Output of a DFT surrogate for real and hypothetical materials:

At the ML-DFT (r2SCAN) level, a-Ca80B4P16 (remark: a learned potential made the glass) shows a dens. of 2.05 g/cm3.
According to ML-r²SCAN+rVV10, NaRuF5 (space group C2/c) has a predicted electronic band gap of 0.93 eV.
According to ML-DFT (r2SCAN), melt-quenched amorphous Ga31Ge18As8Te43 (remark: a learned potential made the glass) has an εs of 18.6.
At the ML-r²SCAN+rVV10 level, a film of cubic cadmium telluride (111)B on cubic argon(100) (remark: this method failed a lab check) shows an ideal work of separation (W_sep) of 0.12 J/m².